Estimated by a model fitted to DFT

Crystal, Symmetry, System, Functional, Remark, Result
monoclinic ZrO2, -, substitutional Mn on the Zr site directly beside Ba at a site normally held by Zr, ML-HSE06, shallow levels aren't counted, -1/-2 thermodynamic level (from VBM) 1.9 eV
alpha-Al2O3, -, nearest-neighbor pair of Re in place of one Al atom and a Be_Al substitution, estimated HSE06, shallow levels aren't counted, E(-2/-3) − E_VBM 7.81 eV
beta-Ga2O3, C2/m, first-neighbour pair formed by Se on the O sublattice and Zr substituting for Ga, ML-HSE06, shallow levels aren't counted, (+3/+1) level measured from the valence band maximum 1.13 eV
4H-SiC, -, N on Si's site next to S on Si's site, estimated HSE06, shallow levels aren't counted, transition level above valence band (+1/0) 2.49 eV
polar orthorhombic HfO2, -, Be_i interstitial beside a V_Hf vacancy, ML-estimated HSE06, shallow levels aren't counted, ε(-2/-4) − E_V 5.58 eV
wurtzite GaN, P63mc, complex of an In_Ga substitution and a Cr atom at an interstitial site, surrogate HSE06, shallow levels aren't counted, thermodynamic +2/+1 level above the valence band 1.66 eV
wurtzite AlN, -, vanadium interstitial defect next to magnesium replacing aluminum, ML-predicted HSE06, shallow levels aren't counted, double donor level (2+/+) above E_v 2.14 eV
rock-salt MgO, -, Ga occupying one Mg site adjacent to a single Sn atom replacing Mg, ML-HSE06, shallow levels aren't counted, thermodynamic charge transition level (+1/-1) from the valence band 5.56 eV
ZB GaAs, -, Mg_Ga substitutional defect and substitutional Cl on the As site side by side, estimated HSE06, shallow levels aren't counted, E(+1/-1) − E_VBM 1.23 eV
bixbyite In2O3, Ia-3, complex of substitutional Ca on the In sublattice and Ti on the In site, surrogate HSE06, shallow levels aren't counted, E(+2/+1) − E_VBM 0.1 eV